# ML estimates for real and hypothetical materials

ML-r2SCAN shifted to the HSE06 gap run on Ba3SrTi2O8 [P-3m1] finished: refractive index at 589 nm (across c) = 1.89
ML-r2SCAN+rVV10 shifted to the HSE06 gap run on KLiGa2Br8 [R-3] finished: refractive index at 589 nm (across c) = 1.88
ML-r2SCAN shifted to the HSE06 gap run on Ba3Sb6Si4O26 [P-62m] finished: refractive index at 589 nm (across c) = 1.76
ML-r2SCAN+rVV10 shifted to the HSE06 gap run on SrMgTe2 [I4/mcm] finished: refractive index at 589 nm (across c) = 2.73
ML-r2SCAN+rVV10 shifted to the HSE06 gap run on Rb2SCl4 [I4/mmm] finished: refractive index at 589 nm (across c) = 1.93
ML-r2SCAN+rVV10 shifted to the HSE06 gap run on BaFe2Se4 [I4/m] finished: refractive index at 589 nm (across c) = 3.41
ML-r2SCAN+rVV10 shifted to the HSE06 gap run on Sc2TeS2 [P-3m1] finished: refractive index at 589 nm (across c) = 3.53
ML-r2SCAN shifted to the HSE06 gap run on NaScCl2F2 [P4/mmm] finished: refractive index at 589 nm (across c) = 1.62
ML-r2SCAN+rVV10 shifted to the HSE06 gap run on CuGa5S8 [P-4] finished: refractive index at 589 nm (across c) = 2.53
ML-r2SCAN+rVV10 shifted to the HSE06 gap run on ZnIn2SiAs4 [I-42m] finished: refractive index at 589 nm (across c) = 3.89
ML-r2SCAN shifted to the HSE06 gap run on Sr2AuN [R-3m] finished: refractive index at 589 nm (across c) = 3.70
ML-r2SCAN shifted to the HSE06 gap run on LiSrScF6 [P-31c] finished: refractive index at 589 nm (across c) = 1.43
ML-r2SCAN shifted to the HSE06 gap run on NaAlSe2 [I4/mcm] finished: refractive index at 589 nm (across c) = 2.35
ML-r2SCAN+rVV10 shifted to the HSE06 gap run on BaInBi [P3m1] finished: refractive index at 589 nm (across c) = 3.89
ML-r2SCAN shifted to the HSE06 gap run on CsKNa2Li12Si4O16 [I4/m] finished: refractive index at 589 nm (across c) = 1.62
ML-r2SCAN shifted to the HSE06 gap run on Ba7Lu4ZnCu4O18 [P4mm] finished: refractive index at 589 nm (across c) = 2.30
ML-r2SCAN+U+rVV10 shifted to the HSE06 gap run on KSnVCl6 [P-31c] finished: refractive index at 589 nm (across c) = 1.88
ML-r2SCAN+rVV10 shifted to the HSE06 gap run on C2PBr9 [R-3m] finished: refractive index at 589 nm (across c) = 2.19
ML-r2SCAN shifted to the HSE06 gap run on NaLiLaYF8 [R3m] finished: refractive index at 589 nm (across c) = 1.48
ML-r2SCAN+rVV10 shifted to the HSE06 gap run on Cs4KLiSb2 [P-6m2] finished: refractive index at 589 nm (across c) = 2.94
ML-r2SCAN shifted to the HSE06 gap run on Ba4Cu2WMoO12 [P4/m] finished: refractive index at 589 nm (across c) = 2.34
ML-r2SCAN+rVV10 shifted to the HSE06 gap run on SrZnBr4 [I41/a] finished: refractive index at 589 nm (across c) = 1.92
ML-r2SCAN+rVV10 shifted to the HSE06 gap run on Ba3TlSe4Cl [I4/mcm] finished: refractive index at 589 nm (across c) = 2.59
ML-r2SCAN shifted to the HSE06 gap run on Ba3Sr3Lu4In4O18 [P-3m1] finished: refractive index at 589 nm (across c) = 1.95
ML-r2SCAN+rVV10 shifted to the HSE06 gap run on Cs4RbNaSb2 [P-6m2] finished: refractive index at 589 nm (across c) = 2.67
ML-r2SCAN+rVV10 shifted to the HSE06 gap run on LiDyO2 [R-3m] finished: refractive index at 589 nm (across c) = 1.89
ML-r2SCAN shifted to the HSE06 gap run on barium hexafluorostannate (BaSnF6) [R-3] finished: refractive index at 589 nm (across c) = 1.51
ML-r2SCAN+rVV10 shifted to the HSE06 gap run on C33H33In3MoO3P3 [R3] finished: refractive index at 589 nm (across c) = 1.94
ML-r2SCAN shifted to the HSE06 gap with spin–orbit coupling run on Rb2USe4 [I4/mmm] finished: refractive index at 589 nm (across c) = 2.31
ML-r2SCAN shifted to the HSE06 gap run on zinc diarsenide (ZnAs2) [I4122] finished: refractive index at 589 nm (across c) = 4.52
ML-r2SCAN shifted to the HSE06 gap run on RbScMo2O8 [P-3m1] finished: refractive index at 589 nm (across c) = 1.86
ML-r2SCAN shifted to the HSE06 gap run on Lu2ZrN2Se2 [I4/mmm] finished: refractive index at 589 nm (across c) = 3.11